film of AlLuO3 on silicon; ML-r2SCAN with hybrid band edges (remark: a learned potential made the glass; this method failed a lab check); electron barrier 1.73 eV
film of Sm0.5Si0.5O1.07N0.46 on gallium nitride; ML-r2SCAN with hybrid band edges (remark: a learned potential made the glass; this method failed a lab check; 4f levels left out); electron barrier 2.01 eV
film of Ge0.8Ba0.2O1.8 on 4H-SiC; ML-r2SCAN with hybrid band edges (remark: a learned potential made the glass; this method failed a lab check); electron barrier 0.16 eV
amorphous Si0.7Zr0.3O2 on InAs; ML-r2SCAN with hybrid band edges (remark: a learned potential made the glass; this method failed a lab check); electron barrier 4.40 eV
film of Nd0.7Ga0.3O1.5 on gallium nitride; ML-r2SCAN with hybrid band edges (remark: a learned potential made the glass; this method failed a lab check; 4f levels left out); electron barrier 1.31 eV
film of Ti0.6Ca0.4O1.16N0.29 on InAlAs2; ML-r2SCAN with hybrid band edges (remark: a learned potential made the glass; this method failed a lab check); electron barrier 1.04 eV
film of Lu0.6P0.4O1.9 on silicon; ML-r2SCAN with hybrid band edges, after melting in r2SCAN (remark: this method failed a lab check); electron barrier 2.72 eV
film of strontium pyrotantalate on gallium nitride; ML-r2SCAN with hybrid band edges (remark: a learned potential made the glass; this method failed a lab check); electron barrier 1.87 eV
film of TaO1.82N0.45 on gallium nitride; ML-r2SCAN with hybrid band edges (remark: a learned potential made the glass; this method failed a lab check); electron barrier 0.81 eV
film of Ga2Mg2O5 on InGaAs2; ML-r2SCAN with hybrid band edges (remark: a learned potential made the glass; this method failed a lab check); electron barrier 1.43 eV
amorphous Lu2O3 on monolayer WS2; ML-r2SCAN with hybrid band edges (remark: a learned potential made the glass; this method failed a lab check); electron barrier 2.80 eV
film of Al0.6Si0.4O1.7 on gallium phosphide; ML-r2SCAN with hybrid band edges, after melting in r2SCAN (remark: this method failed a lab check); electron barrier 2.55 eV
amorphous SnBeO3 on GaN; ML-r2SCAN with hybrid band edges (remark: a learned potential made the glass; this method failed a lab check); electron barrier -0.25 eV
film of Dy0.6Ti0.4O1.7 on silicon; ML-r2SCAN with hybrid band edges (remark: a learned potential made the glass; this method failed a lab check; 4f levels left out); electron barrier 1.06 eV
film of Ti0.7B0.3O1.59N0.18 on molybdenum disulfide monolayer; ML-r2SCAN with hybrid band edges (remark: a learned potential made the glass; this method failed a lab check); electron barrier 0.64 eV
film of HZO on 4H-SiC; ML-r2SCAN with hybrid band edges (remark: a learned potential made the glass; this method failed a lab check); electron barrier 0.56 eV